Surrogate-model predictions

ML-r²SCAN+rVV10 gives SnF4(001) [I4/mmm] on top of HfPdSn(100) [F-43m] a work of separation of 2 J/m^2.
ML-r²SCAN+rVV10 predicts that Be(0001) deposited on LaGaO3(100) (orthorhombic perovskite type) (remark: this method failed a lab check: a work of adhesion's change between two substrates) has a work of separation of 1.4 J/m^2.
ML-r²SCAN+rVV10 predicts that MoTe2(001) [P21/m] on top of B6As(01-12) [R-3m] (remark: this method failed a lab check: work of separation) has a work of separation of 0.7 J/m^2.
ML-r²SCAN+rVV10 predicts that InGaP2(112) [P-4m2] [zincblende (110)] on top of ZnF2(100) [P42/mnm] has a work of separation of 0.8 J/m^2.
ML-r²SCAN+rVV10 gives TiRu(100) [Pm-3m] on top of Nb5Te4(100) [I4/m] a work of separation of 2.2 J/m^2.
ML-r²SCAN+rVV10 gives Pd7Se4(010) [P21212] on top of ZnGeP2(100) [I-42d] (remark: this method failed a lab check: work of separation) a work of separation of 1.7 J/m^2.
ML-r²SCAN+rVV10 gives YbIn(110) [Pm-3m] on top of Ti3AlC(110) [Pm-3m] a work of separation of 2.9 J/m^2.
ML-r²SCAN+rVV10 predicts that La2O3(110) [Ia-3] on top of RuSb2(110) [Pnnm] has a work of separation of 0.8 J/m^2.
ML-r²SCAN+rVV10 gives YCu5(11-21) [P6/mmm] on top of MoS2(0001) [P63/mmc] (remark: this method failed a lab check: work of separation) a work of separation of 1.2 J/m^2.
ML-r²SCAN+rVV10 predicts that P63/m Nb3S4(10-10) on Fm-3m BaF2(110) (remark: this method failed a lab check: work of separation) has a work of separation of 0.9 J/m^2.
ML-r²SCAN+rVV10 predicts that W(100) [Im-3m] on top of Ga2S3(010) [Cc] (remark: this method failed a lab check: work of separation) has a work of separation of 2.3 J/m^2.
ML-r²SCAN+rVV10 gives Pt2Si(101) [I4/mmm] on top of SnO2(110) [P42/mnm] (remark: this method failed a lab check: work of separation) a work of separation of 1.5 J/m^2.